Machine-learning estimates, not calculations

Q: What does surrogate hybrid DFT (HSE06) give for Cd on Si's site next to P on Si's site in beta-Si3N4 in P63/m?
A: The binding energy E_b ((Cd_Si-P_Si)⁺ formed from Cd_Si⁰ + P_Si⁺, energy cost of separating the pair) is 0.54 eV.

Task: estimate the estimated hybrid DFT (HSE06) result for a hafnium–silicon defect pair (Hf_Al–Si_N) in wurtzite aluminum nitride in #186.
Answer: binding energy E_b ((Hf_Al-Si_N)³⁺ formed from Hf_Al⁺ + Si_N²⁺, energy cost of separating the pair) -0.52 eV

Task: estimate the ML-predicted hybrid DFT (HSE06) result for a ruthenium–oxygen defect pair (Ru_Ge–O_i) in diamond-cubic germanium in #227.
Answer: binding energy E_b (neutral defects, energy cost of separating the pair) 0.45 eV

Q: What does ML-predicted hybrid DFT (HSE06) give for Zn on B's site next to a vacancy of N in hexagonal BN?
A: The binding energy E_b ((Zn_B-V_N)⁰ formed from Zn_B⁻ + V_N⁺, energy cost of separating the pair) is 4.18 eV.

Task: estimate the estimated hybrid DFT (HSE06) result for Ba on Ga's site next to interstitial Na in wurtzite GaN in P63mc.
Answer: binding energy E_b (neutral defects, energy cost of separating the pair) 2.94 eV

Q: What does surrogate hybrid DFT (HSE06) give for a calcium–fluorine defect pair (Ca_Si–F_O) in α-quartz silica?
A: The binding energy E_b (neutral defects, energy cost of separating the pair) is 6.41 eV.

Q: What does ML-estimated hybrid DFT (HSE06) give for Na on Cd's site next to P on Te's site in zinc-blende CdTe in F-43m?
A: The binding energy E_b ((Na_Cd-P_Te)²⁻ formed from Na_Cd⁻ + P_Te⁻, energy cost of separating the pair) is -0.15 eV.

Task: estimate the ML-estimated hybrid DFT (HSE06) result for a selenium–zinc defect pair (Se_O–Zn_i) in wurtzite zinc oxide in #186.
Answer: binding energy E_b ((Se_O-Zn_i)²⁺ formed from Se_O⁰ + Zn_i²⁺, energy cost of separating the pair) 0.29 eV